{"formula": "hexagonal cesium potassium boride (Cs2K4B)", "sg": "P-6m2", "xc": "ML-r2SCAN", "density [g/cm³]": 1.62}
{"formula": "orthorhombic Sr2GaAsO6", "sg": "Cmc2_1", "xc": "ML-r2SCAN", "predicted least direct gap with spin-orbit coupling [eV]": 3.05}
{"formula": "orthorhombic Ti6InGa5 intermetallic", "sg": "Immm", "xc": "ML-r2SCAN", "universal anisotropy index": 0.60}
{"formula": "RuAl(110) on BeAl2O4(100) (olivine structure)", "xc": "ML-r2SCAN+rVV10", "spacing [Å]": 1.92}
{"formula": "orthorhombic copper gallium antimonide (CuGaSb3)", "sg": "Ima2", "xc": "ML-r2SCAN+rVV10", "permittivity at 633 nm (ε1)": -5.2}
{"formula": "hexagonal AlHCl2", "sg": "P6_3/mmc", "xc": "ML-r2SCAN+rVV10", "highest longitudinal phonon frequency at gamma [cm-1]": 1922}
{"formula": "HfO2(001) (baddeleyite structure) covered by TiN(001)", "xc": "ML-r2SCAN+rVV10", "remark": "this method failed a lab check", "work of adhesion (at most twice the metal's surface energy) [J/m²]": 1.30}
{"formula": "Fm-3m SnTe(110) on P63/mmc Na3Sb(0001)", "xc": "ML-r2SCAN+rVV10", "interface dipole [eV]": 1.72}
{"formula": "monoclinic CaCdSi2O6", "sg": "C2/c", "xc": "ML-r2SCAN+U and HSE06", "total infrared intensity [km/mol]": 6763}
{"formula": "orthorhombic VZrNiIr intermetallic", "sg": "Pmmm", "xc": "ML-r2SCAN", "interband ε2 (1.5 eV)": 33.5}
{"formula": "tetragonal La2N4ZnAl3", "sg": "P-4m2", "xc": "ML-r2SCAN", "permittivity at 633 nm (ε2)": 6.1}
{"formula": "Ge8H24Cl4N2Pb", "sg": "Cmc21", "xc": "ML-r2SCAN+rVV10 shifted to the HSE06 gap", "refractive index at long wavelengths": 1.85}